At the ML-r2SCAN with HSE06's shift level, amorphous (In2O3)0.538(SiO2)0.246(HfO2)0.154(WO3)0.062 (remark: a learned potential made the glass; this method failed a lab check) shows an estimated optical band gap E_g from the Tauc plot of 3.14 eV.
At the ML-r2SCAN with HSE06's shift level, amorphous (ZnO)0.81(P2O5)0.173(Al2O3)0.018 (remark: a learned potential made the glass; this method failed a lab check) shows an estimated optical band gap E_g from the Tauc plot of 3.89 eV.
At the ML-r2SCAN with HSE06's shift level, amorphous (Al2O3)0.449(GeO2)0.551 (remark: a learned potential made the glass; this method failed a lab check) shows an estimated optical band gap E_g from the Tauc plot of 4.61 eV.
According to ML-r2SCAN with HSE06's shift, amorphous W42Se49S9 (remark: a learned potential made the glass; this method failed a lab check) has an estimated optical band gap E_g from the Tauc plot of 2.05 eV.
According to ML-r2SCAN with HSE06's shift, amorphous (SiO2)0.851(Y2O3)0.115(La2O3)0.034 (remark: a learned potential made the glass; this method failed a lab check) has an estimated optical band gap E_g from the Tauc plot of 6.60 eV.
According to ML-r2SCAN with HSE06's shift, amorphous Nb6Te70Se24 (remark: a learned potential made the glass; this method failed a lab check) has an estimated optical band gap E_g from the Tauc plot of 0.61 eV.
According to ML-r2SCAN with HSE06's shift, amorphous Sb76P10Li10La4 oxide (remark: a learned potential made the glass; this method failed a lab check) has an estimated optical band gap E_g from the Tauc plot of 3.27 eV.
According to ML-r2SCAN with HSE06's shift, amorphous Al62Se4S34 (remark: a learned potential made the glass; this method failed a lab check) has an estimated optical band gap E_g from the Tauc plot of 2.27 eV.